ML estimates for possibly hypothetical materials (not first-principles results).

1. amorphous La70Ni18Zn12 oxide: ML-r2SCAN+rVV10 (remark: a learned potential made the glass) elastic modulus (E) 79 GPa
2. InGaP (In fraction 0.3125)/In0.625Ga0.375As0.1875Sb0.8125 heterojunction on a (001) In0.3125Al0.6875Sb substrate: ML-HSE06 + spin-orbit coupling (remark: this method failed a lab check) conduction band offset E_c(In0.625Ga0.375As0.1875Sb0.8125) − E_c(In0.3125Ga0.6875P) 0.18 eV
3. La2Si2O7(011) with a CdAs2(100) overlayer: ML-r2SCAN+rVV10 with HSE06 band edges valence band offset E_v(CdAs2) − E_v(La2Si2O7) 2.69 eV
4. Bi2CoPb2S4Zn5 [C2, #5]: ML-DFT-PBEsol predicted energy band gap 0.00 eV
5. 2L-AlS: ML-r2SCAN+rVV10 (remark: this method failed a lab check) reversible work of separation per unit interface area 0.225 J m⁻²
6. Be2CdSe3 [Cc, #9], point defect Sb(Se): an ML model of the study of a defect (r2SCAN, against HSE06's band edges, with one trapped carrier's self-interaction removed) (remark: further charges may be stable) ΔE_f of the defect at midgap under optimal growth conditions for its formation 1.20 eV
7. Fe6Ga2Sn [Fmmm, #69]: ML-DFT (r2SCAN) bulk modulus K 137 GPa
8. BiHgO4Sb [P21, #4]: ML-r2SCAN+rVV10 predicted energy band gap 2.02 eV
9. Ca2CrNbO6 [P21/c, #14]: ML-r2SCAN+U bulk modulus K 183 GPa
10. BiSe2(100) with a KMgF3(100) overlayer: ML-r2SCAN+rVV10 with HSE06 band edges valence band offset E_v(KMgF3) − E_v(BiSe2) -4.18 eV
11. amorphous Zr0.6Lu0.4O1.8 on InAs: ML-r2SCAN with hybrid band edges (remark: a learned potential made the glass; this method failed a lab check) conduction band offset E_c(Zr0.6Lu0.4O1.8) − E_c(InAs) 3.15 eV
12. bilayer 1T-Nb2CS2: ML-r2SCAN+rVV10 (remark: this method failed a lab check) reversible work of separation per unit interface area 0.393 J m⁻²
13. Fm-3m Cu(111) on Fm-3m KH(110), fit 4: ML-r2SCAN+rVV10 with HSE06 band edges (remark: this method failed a lab check) n-type Schottky barrier height 0.96 eV
14. a-Ga25Ge17Te24Se34: ML-DFT (r2SCAN) (remark: a learned potential made the glass) static dielectric constant 15.4
15. monolayer SnS in contact with Hf(0001): ML-r2SCAN+rVV10 with HSE06 band edges (remark: this method failed a lab check) n-type Schottky barrier height 1.08 eV
16. C7H3BaNF4 [C2/c, #15]: ML-hybrid DFT (HSE06) predicted energy band gap 4.35 eV